Estimated by a model fitted to DFT

- cubic V3Sb (100)/β-CdUO4 (010) interface: ML-r2SCAN+rVV10 (remark: this method failed a lab check: work of separation) interface separation energy 2.4 J/m²
- cubic AlSb (111)A/hexagonal BaAgP (0001) interface: ML-r2SCAN+rVV10 interface separation energy 0.69 J/m²
- L12 PaIr3 (100)/tetragonal WB (001) interface: ML-r2SCAN+rVV10 interface separation energy 4.94 J/m²
- interface between Na (110) and Mo-ended CuAl2-type Mo2B (001): ML-r2SCAN+rVV10 (remark: this method has passed no lab check, and failed one on pairs that react) work of interfacial separation per unit area 1.43 J/m²
- Fm-3m YP(100) on Pm-3m TaIr3(100): ML-r2SCAN+rVV10 interface separation energy 3.89 J/m²
- cubic ZrB12 (111)/hexagonal V2AlC (0001) interface: ML-r2SCAN+rVV10 interface separation energy 7.87 J/m²
- orthorhombic ZrSi (010)/cubic Bi4Si3O12 (100) interface: ML-r2SCAN+rVV10 (remark: this method failed a lab check: work of separation) interface separation energy 1.22 J/m²
- orthorhombic AgCu2PS4 (010)/cubic NaF (100) interface: ML-r2SCAN+rVV10 interface separation energy 0.27 J/m²
- delafossite PtCoO2 (01-12)/rhombohedral RbNdS2 (10-14) interface: ML-r2SCAN+rVV10 (remark: this method failed a lab check: work of separation) interface separation energy 0.89 J/m²
- hexagonal AlB2 (0001)/post-perovskite CaPtO3 (110) interface: ML-r2SCAN+rVV10 (remark: this method failed a lab check: work of separation) interface separation energy 5.34 J/m²
- interface between Ag (001) and Pb-ended tetragonal perovskite-type PbTiO3 (100): ML-r2SCAN+rVV10 (remark: this method failed a lab check: a work of adhesion's change between two substrates) work of interfacial separation per unit area 0.69 J/m²
- P63/mmc Ho(10-10) on Fm-3m Ba2MgWO6(100): ML-r2SCAN+rVV10 (remark: this method failed a lab check: work of separation) interface separation energy 2.99 J/m²